Estimated by a model fitted to DFT

compound; space group; system; functional; result
zinc-blende SiGe; F-43m; nearest-neighbor pair of Sn in place of one Si atom and P in place of one Ge atom, an ordered alloy; ML-estimated HSE06; binding energy with pair and constituents neutral 0.29 eV
2H-WSe2; -; Mo_W-S_Se pair; ML-estimated HSE06; complex binding energy with E_F at the conduction band's bottom -0.07 eV
rhombohedral LaAlO3; R-3c; nearest-neighbor pair of a K_i interstitial and Nb on the La site; ML-predicted HSE06; neutral complex dissociation energy 0.94 eV
germanium; -; Te_Ge-Li_i complex; ML-HSE06; neutral binding energy 0.06 eV
zinc-blende AlAs; -; one Li atom in place of a host Al atom with a vacant As site as its nearest neighbour; surrogate HSE06; binding energy (positive if they attract) (Fermi level at the conduction band's bottom) 0.23 eV
bixbyite In2O3; -; nearest-neighbor pair of substitutional C on the In sublattice and Al on the In site; surrogate HSE06; binding energy (positive if they attract) (between neutral defects) 0.4 eV
monoclinic HfO2; -; nearest-neighbour configuration of F substituting for O and Cu at an interstitial site; surrogate HSE06; binding energy (positive if they attract) (F_O(+1) + Cu_i(+1) → F_O–Cu_i(+2)) -0.09 eV
hafnon, HfSiO4; -; 1NN complex of a vacancy on the Hf sublattice with the Na-on-Hf substitution; ML-predicted HSE06; binding energy for all-neutral constituents 1.76 eV